Surrogate-model predictions

compound	method	remark	work of separation [J/m2]
tetragonal niobium phosphide (103)/orthorhombic lead chloride (100)	ML-estimated r²SCAN+rVV10	this method failed a lab check: work of separation	0.55
body-centered cubic radium(100)/cubic nickel monoaluminide (110)	ML-estimated r²SCAN+rVV10	-	1.25
cubic cobalt monosilicide (100)/tetragonal chromium dioxide (101)	ML-estimated r²SCAN+rVV10	-	2.22
C49 zirconium disilicide (010)/B3 aluminum antimonide (110)	ML-estimated r²SCAN+rVV10	this method failed a lab check: work of separation	1.8
iridium(111)/Ti-terminated titanium diboride (0001) (aluminium diboride type) interface	ML-estimated r²SCAN+rVV10	this method has passed no lab check, and failed one on pairs that react	6.51
P63/mmc Mg(0001) on Fm-3m Cs2TeBr6(111)	ML-estimated r²SCAN+rVV10	this method failed a lab check: work of separation	0.59
Fm-3m Pt(100) on Cmcm Fe3Al2Si4(021)	ML-estimated r²SCAN+rVV10	-	4.98
cubic V3Sn(111)/rhombohedral KErS2(0001)	ML-estimated r²SCAN+rVV10	this method failed a lab check: work of separation	0.43
tetragonal cobalt distannide (100)/hexagonal tungsten carbide (10-11)	ML-estimated r²SCAN+rVV10	-	2.6
tantalum nitride (11-20) (P-62m)/CsCl-type TbMg(110)	ML-estimated r²SCAN+rVV10	-	3.08
P6222 NbSi2(0001) on P63/mcm Sc5Si3(0001)	ML-estimated r²SCAN+rVV10	-	3.09
R-3m SnSb2Te4(0001) on P63mc ZnS(0001)A	ML-estimated r²SCAN+rVV10	-	0.38
half-Heusler niobium iron antimonide (110)/orthorhombic lanthanum lutetium oxide (100)	ML-estimated r²SCAN+rVV10	-	2.17
tetragonal barium ditelluride (100)/cubic lead telluride (100)	ML-estimated r²SCAN+rVV10	-	0.46
Pm-3m YAg(100) on P42/nmc HfO2(100)	ML-estimated r²SCAN+rVV10	this method failed a lab check: work of separation	2.43
cubic Co2MnGa(110)/rhombohedral PdCoO2(01-12)	ML-estimated r²SCAN+rVV10	-	2.77
Fm-3m Cu(110) on P4/nmm InBi(102)	ML-estimated r²SCAN+rVV10	-	1.69
hexagonal palladium monotelluride (10-10)/tetragonal tungsten monoboride (001)	ML-estimated r²SCAN+rVV10	-	1.44
cubic YbHg(111)/body-centered cubic tungsten(110)	ML-estimated r²SCAN+rVV10	-	2.6
cubic vanadium nitride (100)/body-centered cubic molybdenum(110)	ML-estimated r²SCAN+rVV10	-	3.1
Pnma LaAsTe(001) on R-3m RbPrSe2(0001)	ML-estimated r²SCAN+rVV10	-	0.63
PuBr3-type dysprosium chloride (001)/skutterudite iridium triarsenide (110)	ML-estimated r²SCAN+rVV10	-	0.55
hexagonal LaCu2(10-11)/trigonal IrGe4(0001)	ML-estimated r²SCAN+rVV10	-	2.6
cubic YPt3(111)/tetragonal pentaniobium trisilicide (110)	ML-estimated r²SCAN+rVV10	-	3.96
hexagonal niobium nitride (10-10)/cubic yttrium dihydride (110)	ML-estimated r²SCAN+rVV10	-	2.14
orthorhombic platinum silicide (100)/ζ-Fe2N-type ditungsten carbide (010)	ML-estimated r²SCAN+rVV10	-	4.06
D019 trititanium aluminide (0001)/tetragonal Ti5Te4(100)	ML-estimated r²SCAN+rVV10	-	1.54
trigonal zirconium ditelluride (0001)/hexagonal niobium diselenide (0001)	ML-estimated r²SCAN+rVV10	-	0.32
titanium aluminide (101)/lanthanum scandate (100) (orthorhombic perovskite type) interface	ML-estimated r²SCAN+rVV10	this method failed a lab check: a work of adhesion's change between two substrates	1.78
trigonal platinum diselenide (0001)/orthorhombic SrSi6N8(110)	ML-estimated r²SCAN+rVV10	this method failed a lab check: work of separation	0.48
cubic lanthanum(111)/B2 PrCd(111)	ML-estimated r²SCAN+rVV10	-	1.76
Im-3m K(110) on I41/amd Sn(110)	ML-estimated r²SCAN+rVV10	-	0.95